Machine-learning estimates, not calculations

TiO(201)/cubic GeTe(100) was studied in ML-r²SCAN+rVV10 (remark: this method failed a lab check: work of separation), where its work of separation equals 1.93 J/m2.
Within ML-r²SCAN+rVV10, Mg(0001) bonded to orthorhombic perovskite-type CaSnO3(001) (remark: this method failed a lab check: a work of adhesion's change between two substrates) is found to have a work of separation of 3.11 J/m2.
C2/c Cu6Sn5(001) on Pnnm FeP2(101) was studied in ML-r²SCAN+rVV10 (remark: this method failed a lab check: work of separation), where its work of separation equals 1.99 J/m2.
Ir2Si(001)/LaOCl(001) was studied in ML-r²SCAN+rVV10 (remark: this method failed a lab check: work of separation), where its work of separation equals 0.46 J/m2.
Pt(111)/K2PdCl4(100) was studied in ML-r²SCAN+rVV10 (remark: this method failed a lab check: work of separation), where its work of separation equals 0.36 J/m2.
LaYO3(100)/BiInO3(010) was studied in ML-r²SCAN+rVV10, where its work of separation equals 2.16 J/m2.
Within ML-r²SCAN+rVV10, CsPbF3(100)/Zr3GeO8(001) is found to have a work of separation of 1 J/m2.
Ba3SnO(100)/Cu2ZnGeS4(001) was studied in ML-r²SCAN+rVV10 (remark: this method failed a lab check: work of separation), where its work of separation equals 2.19 J/m2.
Within ML-r²SCAN+rVV10, YP(100)/Sn(100) is found to have a work of separation of 0.86 J/m2.
Within ML-r²SCAN+rVV10, P-4m2 AlGaAs2(100) [zincblende (110)] on Pnma LaRhO3(001) is found to have a work of separation of 2.54 J/m2.
Cu(110)/Ge(110) was studied in ML-r²SCAN+rVV10 (remark: this method failed a lab check: work of separation), where its work of separation equals 2.38 J/m2.
Within ML-r²SCAN+rVV10, TiIr3(111)/TaSb2(10-1) is found to have a work of separation of 2.53 J/m2.
Within ML-r²SCAN+rVV10, CaAgAs(10-10)/CuGaO2(01-12) is found to have a work of separation of 1.01 J/m2.
Within ML-r²SCAN+rVV10, YPd3(111)/BaHfN2(001) (remark: this method failed a lab check: work of separation) is found to have a work of separation of 1.15 J/m2.
Within ML-r²SCAN+rVV10, Pm-3m BaSnO3(110) on Fm-3m CaS(100) is found to have a work of separation of 0.9 J/m2.
Within ML-r²SCAN+rVV10, AlP(100)/BaSe(100) is found to have a work of separation of 0.93 J/m2.